Estimates from a network trained on simulations for materials that may not exist (not simulated directly)

| compound | space group | system | method | E_vac − E_VBM [eV] |
|---|---|---|---|---|
| tetragonal Zn2GeS4(110) surface | I-42m, no. 121 | - | ML-r²SCAN+rVV10 | 6.6 |
| monoclinic dibismuth tritelluride(010) surface | P21/c, no. 14 | - | ML-r²SCAN+rVV10 | 5.1 |
| monoclinic SnIn2ZnP4(100) surface | Pc, no. 7 | - | ML-r²SCAN+rVV10 | 5.4 |
| tetragonal CrRbK3O5(001) surface | P4/nmm, no. 129 | - | ML-r²SCAN+rVV10 | 3.0 |
| orthorhombic SbAsSe(101) surface | Pnma, no. 62 | - | ML-r2SCAN | 4.8 |
| Ba2NiH4 | P21/c | (10-2) surface | ML-r²SCAN+rVV10 | 2.5 |
| La2SnO5 | P21/c | (010) surface | ML-r2SCAN | 5.9 |
| NaAl5S8 | C2/m | (201) surface | ML-r²SCAN+rVV10 | 6.1 |